Surrogate-model predictions

Within ML-predicted HSE06, the 1NN complex of Nb occupying one Ge site with Al substituting for Ge in rutile GeO2 is found to have a binding energy (positive if they attract) (between neutral defects) of 4 eV.
Within ML-predicted r2SCAN, W_int carrying total charge 0 in silicon is found to have a kinetic barrier to long-range diffusion of 2.12 eV.
Ba occupying one Zr site immediately neighbouring a single Sc atom replacing Zr in monoclinic ZrO2 in P21/c was studied in estimated HSE06, where its binding energy (positive if they attract) (Fermi level at the host's own trapped hole's level) equals 0.18 eV.
Within estimated HSE06, interstitial C next to interstitial vanadium (V, which isn't a vacancy) in wurtzite GaN in P63mc is found to have an E_b for n-type limit, E_F = E_c (> 0 is attractive) of 2.2 eV.
Ag_int, q = 0 in rock-salt MgO was studied in surrogate r2SCAN, where its kinetic barrier to long-range diffusion equals 0.39 eV.
Within ML-predicted HSE06, a nearest-neighbor pair of S in place of one O atom and a Cl_O substitution in Si2N2O in Cmc21 is found to have a pair binding energy at total charge +1 of 0.12 eV.
Within estimated HSE06, N atom at an interstitial site in the -1 charge state in Cu2O in Pn-3m (cuprite) is found to have a migration barrier of 1.4 eV.
Within estimated HSE06, diffusing Ge interstitials [+4] in bulk 2H-WS2 is found to have a migration barrier of 1.41 eV.
Within surrogate HSE06, substitutional Ca on the In sublattice next to a Ga atom occupying a P site in cubic InP in F-43m is found to have a neutral-state association energy of 1.18 eV.
Within estimated r2SCAN, Ag interstitial in charge state +2 in C in Fd-3m (diamond-cubic) is found to have a migration barrier of 2.15 eV.
Substitutional Ge on the Sr site adjacent to Sc substituting for Sr in tetragonal SrTiO3 was studied in estimated HSE06, where its neutral-state association energy equals 0.08 eV.
The Cu_i-H_i pair in Hf0.5Zr0.5O2 in hafnia's polar orthorhombic form, with Hf and Zr in alternate (001) planes was studied in ML-HSE06, where its Fermi-level-dependent binding energy at mid-gap equals 0.01 eV.
Within ML-estimated HSE06, the Mg_Ca-Te_F pair in CaF2 in Fm-3m (remark: shallow levels aren't counted) is found to have a transition level below conduction band (+1/0) of 5.67 eV.
Within estimated HSE06, Ga on the S sublattice next to the Re-on-Mo substitution in bulk 2H-MoS2 is found to have a binding energy of the 0 complex of 0.92 eV.
Within estimated HSE06, a single P vacancy directly beside a single Cu interstitial in zinc-blende GaP (remark: shallow levels aren't counted) is found to have a 0/-1 ionization level above the VBM of 1.7 eV.
N in interstitial configuration, q = +3 in ZnO (wurtzite) was studied in ML-predicted r2SCAN, where its diffusion barrier equals 1.33 eV.